compound; space group; system; functional; remark; result
LaNbVSi6; Amm2; -; ML-r2SCAN; -; heat of formation -0.45 eV per atom
amorphous SiO2-Y2O3-Al2O3 (22.6 mol% Y2O3 and 6.5 mol% Al2O3, balance SiO2); -; -; ML-r²SCAN+rVV10; a learned potential made the glass; Young modulus 89 GPa
BaZn2As2; Pnma; arsenic monovacancy; ML-DD-RSH-CAM; further charges may be stable; (0/+) donor level above the valence band 0.63 eV
RhSi on N-terminated diamond(111); -; -; ML-r2SCAN; -; interfacial energy per unit area (γ_int) 4.95 J/m²
amorphous Y2O3/Al2O3-doped SiO2 (8.6 mol% Y2O3 and 6.3 mol% Al2O3); -; -; an ML model of a learned potential; -; mass density 2.66 g/cc
La2RuAuIn; P21/m; (012) surface; ML-r2SCAN; -; surface energy γ 0.81 J/m²
LiCa2IF4; P-1; (001) surface; ML-r2SCAN; -; surface energy γ 0.08 J/m²
amorphous HfO2-BaO (26 mol% BaO, balance HfO2); -; -; ML-r2SCAN; a learned potential made the glass; dielectric constant κ (static) 16.7
amorphous Ge26Se37Te37; -; -; ML-r²SCAN+rVV10; a learned potential made the glass; ΔE_form -0.06 eV per atom
Sn(OH)Br; I-4; (100) surface; ML-r²SCAN+rVV10; -; surface energy γ 0.23 J/m²
AlDyO3/1L WS2 stack; -; -; ML-r²SCAN with hybrid band edges; "a learned potential made the glass; this method failed a lab check; 4f levels left out"; E_c(AlDyO3) - E_c(WS2) 2.74 eV
Ti6PdAu; Pm-3; (111) surface; ML-r2SCAN; -; work function φ 3.52 eV